1. PtZn on β-Ga2O3(100): ML-r2SCAN meta-GGA interface energy 1.41 J/m²
2. a-Si0.43Ta0.3Al0.27O2.015: an ML model of a learned potential density 3.83 g/cm³
3. La27 Sn26 Ti25 (R3), neutral Sn-site vacancy (VSn), Sn-rich limit: ML-r2SCAN meta-GGA defect formation energy 3.29 eV
4. C8 Cl7 Hf7 N7 Pu1 Sc12 (Pmm2): ML-r2SCAN meta-GGA energy of formation -1.66 eV per atom
5. O3 S1 Sn4 (R3m): ML-HSE06 hybrid DFT energy of formation -0.94 eV per atom
6. Am2 S5 Sn1 (Pbam): ML-r2SCAN meta-GGA predicted band gap 0.00 eV
7. AuCu on InGaP2(110): ML-r2SCAN with HSE06 band edges (remark: this method failed a lab check) electron barrier 0.99 eV
8. gallium nitride (000-1)–CoPt3 interface: ML-r2SCAN meta-GGA interface energy 0.76 J/m²
9. Cd2 K1 (P6/mmm), (11-21) surface: ML-r2SCAN+rVV10 surface energy 0.43 J/m²
10. a-As0.28Sb0.21Te0.09Se0.42: ML-r2SCAN+D3 (remark: a learned potential made the glass) formation energy -0.05 eV/atom
11. silicon disulfide (P21/c), Si-site As (AsSi), growth conditions most conducive to defect formation: ML-r2SCAN with HSE06 band edges (remark: further charges may be stable) formation energy with Fermi level in mid gap 1.09 eV
12. a-Zr0.97Mg0.03O1.97: ML-r2SCAN+rVV10 (remark: a learned potential made the glass) density 5.48 g/cm³